* sodium zirconium chloride (space group P4₂/mnm, No. 136): ML-HSE06 predicted bandgap 4.84 eV
* CaMgAl₃ (space group I-4m2, No. 119): ML-r2SCAN, from the Fermi surface mean plasma frequency 4.42 eV
* KCl₅ (space group P-1, No. 2), (001) face: ML-r2SCAN+rVV10 γ_surf 0.15 J/m2
* Al₀.₃₈Si₀.₃₇Y₀.₂₅O₀.₈₄₂N₀.₅₆₂ glass: ML-r2SCAN (remark: a learned potential made the glass) predicted Eg (with band tails) 3.33 eV
* monoclinic HfSe₃(001)/γ-Ca₂GeO₄(010) stack: ML-r2SCAN+rVV10 with HSE06 band edges valence band offset of the film with respect to the substrate 0.95 eV
* cubic RbBr(100)/tetragonal CaMoO₄(101) stack: ML-r2SCAN+rVV10 with HSE06 band edges valence band offset of the film with respect to the substrate 0.54 eV
* SrZn7 (space group P-6m2): ML-r2SCAN plasma frequency ωp 5.61 eV
* CoNi₅Sb (space group P4/mmm, No. 123): ML-r2SCAN formation energy per atom 0.03 eV atom⁻¹
* La₃NiAl₄ (space group Pmmn, No. 59): ML-r2SCAN formation energy per atom -0.47 eV atom⁻¹
* CsTaNb₁₂O₃₃ (space group Pmmm, No. 47): ML-HSE06 predicted bandgap 2.99 eV
* Zn₂In₂RhVO₉ (space group Cmcm, No. 63), neutral Va_O, O-rich regime: ML-r2SCAN energy of formation 3.23 eV
* ZrCl2 (space group P-1), (001) surface: ML-r2SCAN+rVV10 γ_surf 0.16 J/m2
* CsCeS3 (space group Pnma): ML-PBEsol+U, on the structure from r2SCAN electronic contribution to the dielectric constant 6.64
* Si₃₇Se₆₃ glass: ML-r2SCAN+D3 (remark: a learned potential made the glass) formation energy -0.38 eV atom⁻¹
* Al₁₉Te₈₁ glass: ML-r2SCAN+D3 (remark: a learned potential made the glass) formation energy -0.09 eV atom⁻¹
* amorphous Pr₀.₈Sm₀.₂O₁.₅/4H-SiC interface: ML-r2SCAN with hybrid band edges (remark: a learned potential made the glass; this method failed a lab check; 4f levels left out) conduction band offset (insulator relative to the semiconductor) -0.26 eV
* K6Cu3Sb2P2Au3 (space group Amm2): ML-GW (G0W0@r2SCAN) predicted bandgap 1.49 eV
* NaCoGe₂O₆ (space group Cm, No. 8): ML-DD-RSH-CAM with spin-orbit coupling predicted bandgap 6.19 eV
* W₃₈Ge₉Se₅₃ glass: ML-r2SCAN (remark: a learned potential made the glass) εs 14.5
* Ge0.875Sn0.125/GaAs on Si0.25Ge0.75(001): ML-HSE06+SOC (remark: this method failed a lab check) valence band offset of the first layer with respect to the second layer 0.85 eV
* Sr2MgUO6 (space group Fm-3m), Mg and U on each other's sites, charge: 0: ML-r2SCAN energy cost of swapping two nearby atoms 4.02 eV
* cubic BAs(111)A/palmierite-type Ba₃V₂O₈(0001) stack: ML-r2SCAN+rVV10 with HSE06 band edges valence band offset of the film with respect to the substrate 2.87 eV
* Cu/amorphous HfSiO₄: ML-r2SCAN (remark: a learned potential made the glass) unrelaxed W_sep 0.69 J/m2
* amorphous Hf93Mg7 oxide: ML-r2SCAN+rVV10 (remark: a learned potential made the glass) formation energy -3.70 eV atom⁻¹